Calculated results with some random noise added

At the approximate DFT-HSE06 level, a defect pair of a substitutional In atom and a substitutional B atom (In_Si–B_Si) in diamond cubic Si (Fd-3m) shows a binding energy E_b (B_Si⁻¹ + In_Si⁻¹ -> (B_Si–In_Si)⁻², positive = bound) of -0.31 eV.
At the approximate DFT-HSE06 level, a defect pair of an In substitutional on Hf and a C substitutional on O (In_Hf–C_O) in monoclinic HfO₂ shows a binding energy E_b (neutral pair from neutral constituents, positive = bound) of 3.65 eV.
According to approximate DFT-HSE06, a defect pair of a W substitutional on Hf and a N substitutional on O (W_Hf–N_O) in ordered Hf₀.₅Zr₀.₅O₂ (Pc) (alloy in an ordered configuration) (remark: a level of N_O–W_Hf may be missing) has a binding energy E_b (neutral pair from neutral constituents, positive = bound) of 2.79 eV.
At the approximate DFT-HSE06 level, a defect pair of a vanadium substitutional on Si and an Al substitutional on Si in 4H-SiC shows a binding energy E_b (Al_Si⁻¹ + vanadium_Si⁰ -> (Al_Si–vanadium_Si)⁻¹, positive = bound) of 0.3 eV.
At the approximate DFT-HSE06 level, a defect pair of a La substitutional on Ca and a La substitutional on Ca (La_Ca–La_Ca) in cubic CaF₂ shows a binding energy E_b (La_Ca⁰ + La_Ca⁺¹ -> (La_Ca–La_Ca)⁺¹, positive = bound) of 0.76 eV.
At the approximate DFT-HSE06 level, a defect pair of a Se substitutional on As and a Cu substitutional on Ga (Se_As–Cu_Ga) in ZB GaAs shows a binding energy E_b (neutral pair from neutral constituents, positive = bound) of 1.75 eV.
At the approximate DFT-HSE06 level, a defect pair of an Y substitutional on La and a F substitutional on O (Y_La–F_O) in hexagonal La₂O₃ shows a binding energy E_b (Fermi level at the host's own trapped hole's level, positive = bound) of -0.42 eV.
According to approximate DFT-HSE06, a defect pair of a Sc substitutional on Ga and a Fe substitutional on Ga (Sc_Ga–Fe_Ga) in wurtzite GaN has a binding energy E_b (Fermi level at the valence band maximum, positive = bound) of 0.26 eV.
At the approximate DFT-HSE06 level, C on S's site next to Ta on W's site in 2H-WS2 (P63/mmc) shows a binding energy E_b (neutral pair from neutral constituents, positive = bound) of -0.26 eV.
At the approximate DFT-HSE06 level, a defect pair of a Nb substitutional on Zr and a La substitutional on Zr (Nb_Zr–La_Zr) in monoclinic ZrO₂ shows a binding energy E_b (Fermi level at the conduction band minimum, positive = bound) of 0.01 eV.
According to approximate DFT-HSE06, a defect pair of a vacant O site and a C substitutional on O (Va_O–C_O) in alpha-Al₂O₃ (R-3c) (remark: the host may rearrange around C_O–v_O(+8); C_O–v_O(+8) may not be converged; C_O(+6) may not be converged) has a binding energy E_b (Fermi level at the valence band maximum, positive = bound) of -2.75 eV.
According to approximate DFT-HSE06, a defect pair of a Ge substitutional on Si and a B substitutional on Si (Ge_Si–B_Si) in quartz (SiO₂) (P3₂21) has a binding energy E_b (B_Si⁻¹ + Ge_Si⁰ -> (B_Si–Ge_Si)⁻¹, positive = bound) of 0.15 eV.